Estimates from a network trained on simulations for possibly hypothetical materials (not calculations).

MgNiW2O8 (P1, No. 1) by ML-r2SCAN+U shifted to the HSE06 gap -> refractive index at long wavelengths 2.12
Cu2SeS (P4/nmm, No. 129) by ML-r2SCAN -> permittivity at 633 nm (ε1) -3.2
Ca2Tm8Ga19Rh6 (R-3m, No. 166) by ML-r2SCAN -> unscreened plasma energy of free electrons 2.70 eV
La6SnP2Te3 (C2/m, No. 12) by ML-r2SCAN+rVV10 -> cohesive energy with spin-orbit coupling 5.25 eV/atom
Sr3Mn3AgMoO10 (Amm2, No. 38) by ML-r2SCAN+U -> electron density of states mass 1.80 m_e
C10H18Bi2O3 (P21, No. 4) by ML-r2SCAN+rVV10 shifted to the HSE06 gap -> Abbe number 24.0
Cs2TlCrCl6 (Fm-3m, No. 225) by ML-r2SCAN+U+rVV10 -> electron density of states mass 7.7 m_e
RbP (P-62m, No. 189) by ML-r2SCAN+rVV10 and r2SCAN -> largest harvesting figure 0.30 GPa